Estimates for ideal, clean interfaces

Compound & Method & Remark & Interface separation energy [J m-2] \\
\hline
hexagonal beryllium oxide (11$\bar{2}$0) with a hexagonal hafnium diboride (10$\bar{1}$1) overlayer & surrogate r²SCAN+rVV10 & this method failed a lab check: work of separation & 0.77 \\